Rough figures, taken from calculations and perturbed at random.

Next is the (Ti_Ga–F_O) defect complex in beta-Ga2O3 (No. 12), where approximate PBE0 puts the (2+/+) thermodynamic transition level above the valence band edge at 2.70 eV.
Evaluating the unrelaxed work of adhesion for the crystalline W3Ca/Al2O3 interface, with 4.5 O/nm² at the interface (remark: a learned potential made the glass) with approximate r²SCAN gives about 3.22 J/m².
Within approximate HSE06, the metastable (2+/+) thermodynamic transition level below the conduction band edge for the (Va_P–Si_Ga) defect complex in GaP (remark: Si_Ga–v_P can rearrange into a lower defect) comes to 1.60 eV.
For rocksaline MgMoN2(10-12) on top of tetragonal CdSnP2(100), the approximate r²SCAN+rVV10 work per unit area to separate the interface into two free surfaces is about 1.02 J/m².
For a Σ27(115) CSL boundary in copper with an interstitial O atom in void 1, the segregation energy per defect at the approximate r²SCAN level of theory is about -1.2 eV.
Estimated bulk-to-interface segregation energy ΔE_seg (Si0.5Ge0.5 bulk reference) for As replacing Ge or Si at the interface between Si0.5Ge0.5 and the Si(001) substrate (0.84×10¹⁴ per cm²) (remark: the alloy is an ordered stand-in) (approximate r²SCAN): -0.14 eV.
Checked the approximate HSE06 with spin–orbit coupling barrier height for holes going from the first layer to the second layer for the junction between AlAsSb (18.75% Sb) and AlGaAs (50% Al), (001) orientation, at the in-plane lattice constant of In0.4375Al0.5625P and got about -0.17 eV.
Applied to the (Va_C–F_C) defect complex in 4H-CSi, approximate HSE06 gives the complex binding energy ((F_C-Va_C)^{••} formed from F_C^{•} + Va_C^{•}, > 0 is attractive) as about 1.28 eV.
Entry for P on Si's site in ZrSiO4 (I41/amd): approximate r²SCAN metastable (+/0) thermodynamic transition level above the valence band edge = about 4.73 eV.
Our approximate HSE06 estimate of the E_m (3D) for Ge migration by the interstitial mechanism in ZnS (F-43m, zinc-blende, charge 0) is 0.4 eV.
The approximate r²SCAN+rVV10 with HSE06 band edges data give the barrier height for holes going from the film to the substrate for trigonal GeO2(10-10) on an orthorhombic BaSiN2(010) substrate as about -3.97 eV.
Question: For sulfur interstitial migration in CdTe (net charge 0) (remark: The final single points moved r2SCAN's barrier by +0.14 eV, so it depends on the k-points, or on which electronic state a run finds), what is the E_m (3D) in approximate r²SCAN? Answer: 0.63 eV.
Evaluating the electron SBH shift for the B-for-Si substitution at plane 2, site 1 (4-fold coordinated by Si) in a-Y0.33Si0.67-on-Si contact sample 4 with approximate HSE06 with spin–orbit coupling gives about 0.53 eV.
Using approximate HSE06, we find that the (0/2−) thermodynamic transition level above the valence band edge for the (Ge_La–Ge_La) defect complex in hexagonal La2O3 is about 3.55 eV.
Approximate r²SCAN+rVV10 with HSE06 band edges barrier height for holes going from the bottom layer to the top layer for CdBr2 on WSi2N4 (remark: this method failed a lab check: barrier for holes): about 2.0 eV.
The entry for In in place of Ge or Si at the interface of Ge on Si(001) (1.69×10¹⁴ per cm²) records the approximate r²SCAN impurity energy in bulk germanium relative to bulk silicon as about -0.6 eV.
At the approximate r²SCAN level, the activation energy for diffusion (E_a) for Ga migration by the vacancy mechanism in Ni (Fm-3m, fcc, on Ni's site, paired with a vacancy of Ni) is 2.74 eV.
The predicted complex binding energy (neutral pair from neutral constituents, > 0 is attractive) for the (N_O–C_Si) defect complex in α-quartz O2Si (No. 154), using approximate HSE06, is about 1.43 eV.
